Calculated results with some random noise added

formula	symmetry	case	method	remark	result
wurtzite gallium nitride	#186	In-Ga pair (In_Ga–Ga_i)	approximate HSE	the host may rearrange around In_Ga–Ga_i(-1)	complex binding energy for (In_Ga-Ga_i)[-] from In_Ga[0] + Ga_i[+] + 2 e⁻ (> 0 is attractive) -0.01 eV
monoclinic hafnium oxide	-	In-Si pair (In_Hf–Si_Hf)	approximate HSE	some electrons of In_Hf–Si_Hf(-2) may be the host's own	complex binding energy for (In_Hf-Si_Hf)[2-] from In_Hf[-] + Si_Hf[-] (> 0 is attractive) -0.01 eV
beta-gallium oxide	#12	Ge-Ti pair (Ge_Ga–Ti_Ga)	approximate HSE	-	complex binding energy for neutral defects (> 0 is attractive) -0.07 eV